ML estimates for possibly hypothetical materials (not calculations)

NaBaSi₄O₁₀ in P4/ncc by ML-r2SCAN and HSE06 => electronic permittivity 2.4
Ga₆BeNa₁₂S₁₆ in Pm by ML-HSEsol => static dielectric constant 9
CsHgI3 in P3121, (10-10) surface by ML-r2SCAN+rVV10 => ionization potential 6.1 eV
ZnSmAsO in P4/nmm, (102) face by ML-r2SCAN meta-GGA (remark: 4f levels left out) => ionization potential 3.8 eV